Surrogate-model predictions

[estimated HSE06] hexagonal gallium mononitride, Na atom occupying a Ga lattice site paired with a Hf atom occupying a Ga lattice site: complex binding energy (Hf_Ga⁺¹ + Na_Ga⁻¹ → (Hf_Ga–Na_Ga)⁰, energy released on pairing) = 0.72 eV
[ML-estimated HSE06] zinc-blende gallium monophosphide (F-43m), Na atom occupying a Ga lattice site paired with an Al atom occupying a Ga lattice site: complex binding energy (Al_Ga⁰ + Na_Ga⁻² → (Al_Ga–Na_Ga)⁻², energy released on pairing) = 0.03 eV